Calculated results with some random noise added

We ran approximate DFT-HSE06 on a silicon-for-hafnium substitution in m-hafnium oxide and found that its (+/0) donor level above the valence band is 0.77 eV.